Neither calculated nor measured, every value below is a machine-learned model's estimate of what the named method would find. Some random noise has been added.

When an interstitial Mn atom at the TaMoN/Ge(001) interface (remark: an idealized interface) is treated with surrogate r2SCAN, the segregation energy (dopant energy at the best interface site minus that inside the semiconductor) is -3.3 eV.
For Cu3Au(111) in contact with VB(101) (CrB structure) across an interface containing Cr at 0.17 monolayer coverage (remark: not checked against measurements), we find the surrogate r2SCAN relaxed work of separation to be 3.4 J/m2.
The surrogate HSE06 pair binding energy (energy of the isolated neutral defects minus that of the neutral pair) for As occupying one N site in the first coordination shell of an interstitial Co atom in AlN is 1.30 eV.
For reference, the surrogate r2SCAN dopant segregation energy (best interface site relative to the semiconductor interior, negative if the interface is preferred) for Te substituting for Si in the interfacial region of Zr3Ga2 (relaxed from COD 1522710)/Si(001) (remark: an idealized interface) is -2.3 eV.
Method: surrogate HSE06; property: complex binding energy (sum of the two neutral formation energies minus that of the neutral pair); structure: one Zn atom in an interstitial position and a single As atom replacing Ge in adjacent positions in the germanium lattice; value: about 0.3 eV.
Going by surrogate HSE06, the pair binding energy for Si2N2O containing interstitial Sc and interstitial O as nearest neighbours (remark: all defects neutral) should be 5.0 eV.
For the dopant segregation energy for the LaGa2/Si(110) interface with the Au_i defect (remark: an idealized interface), the surrogate r2SCAN value is -2.8 eV.
With exchange and correlation described by surrogate HSE06, the neutral-pair binding energy for the nearest-neighbour configuration of Y at a site normally held by Mo and Se substituting for S in monolayer MoS2 is about 0.47 eV.
Applied to the first-neighbour pair formed by the Ta_Si substitutional defect and a single Ga atom replacing Si in Si (Fd-3m), surrogate HSE06 gives the binding energy (cost of moving the two defects far apart, all species neutral) as about 1.3 eV.
